ML-DFT-r2SCAN gives vlasovite (Na₂ZrSi₄O₁₁) (space group C2/c, #15) a predicted hydrostatic deformation potential of the lowest direct gap (dE/d ln V) of -4.61 eV.